Rough figures, taken from calculations and perturbed at random

{"compound": "crystalline InGaZnO4, with Ga and Zn ordered in rows", "system": "Li on Zn's site next to Sn on Ga's site", "method": "approximate HSE06", "defect-pair binding energy for Li_Zn(-1) + Sn_Ga(+1) → Li_Zn–Sn_Ga(0) [eV]": 0.08}
{"compound": "monoclinic HfO2", "space_group": "P21/c", "system": "nearest-neighbor pair of calcium in place of one hafnium atom and barium replacing a hafnium atom", "method": "approximate HSE06", "remark": "the host may rearrange around Ba_Hf–Ca_Hf(0); the host may rearrange around Ba_Hf(0); the host may rearrange around Ca_Hf(0)", "binding energy of the 0 complex [eV]": 1.83}
{"compound": "ZnTe", "system": "Na interstitial with charge +1, zinc-blende", "method": "approximate r2SCAN", "energy barrier for diffusion (excluding formation) (in all three dimensions) [eV]": 1.01}
{"compound": "β-Si3N4", "system": "B_Si-Ti_Si pair", "method": "approximate HSE06", "binding energy with pair and constituents neutral [eV]": 0.24}